Ag4Ge in I4/m, (121) surface by an ML model of the study of adsorption in HSE06+D4 (starting from r2SCAN's structures) → adsorption energy of H by HSE06+D4 0.0 eV
La6ScSb3P9Pd12 in C2/m, (110) surface by an ML model of the study of adsorption in HSE06 (starting from r2SCAN+rVV10's structures) → adsorption energy of O by HSE06 -0.7 eV